# A fitted model's guesses for possibly hypothetical materials

- film of crystalline Ti3Pt on a-Al2O3, with 7 O/nm² at the interface: ML-r2SCAN meta-GGA (remark: a learned potential made the glass; this method failed a lab check) effective workfunction Φ_eff 4.0 eV
- Co2Ag5Pd (No. 164): ML-r2SCAN meta-GGA bulk elastic modulus 125 GPa
- YNiIn6 (No. 123): ML-r2SCAN meta-GGA ωp 4.4 eV
- V3PO4 (No. 173): ML-r2SCAN meta-GGA shear modulus μ 76 GPa
- Cu7PS6 (C2/m): ML-r2SCAN meta-GGA electron band mass 0.7 m₀
- largely disordered Pb3Ir on amorphous HfSiO4: ML-r2SCAN meta-GGA (remark: a learned potential made the glass; this method failed a lab check) effective workfunction Φ_eff 4.2 eV
- CuIn2Se4 (I-4), (102) surface: ML-r2SCAN meta-GGA E_vac − EF 5.5 eV
- Al2V2Ga2Cu8Au (No. 160), (11-20) slab: ML-r2SCAN meta-GGA E_vac − EF 4.7 eV
- ordered Mg0.5Zn2.5As2 (No. 110): ML-r2SCAN meta-GGA optical dielectric constant 14
- Zn5Sn3VN9 (No. 4), V/Sn site exchange, charge: 0: ML-r2SCAN meta-GGA energy required to interchange two atoms on nearby lattice sites 0.8 eV
- a-As34Ge38Se28: ML-r²SCAN with HSE06's shift (remark: a learned potential made the glass; this method failed a lab check) estimated Tauc gap 0.7 eV
- Na2SrY2InPd6 (Pm): ML-r2SCAN meta-GGA ωp 3.7 eV
- a-Ge16In6Se58Te20: ML-r²SCAN+rVV10 (remark: a learned potential made the glass) Young's modulus (Y) 17 GPa
- CaAl4O8 (R-3m): ML-HSE06, on the structure from r²SCAN+U optical dielectric constant 2.9
- YAg (111)/antimony trisulfide (100): ML-r²SCAN+rVV10 (remark: this method failed a lab check) work of separation W_sep 3.2 J/m²
- ErV2Al20 (No. 227): ML-r2SCAN meta-GGA shear modulus μ 66 GPa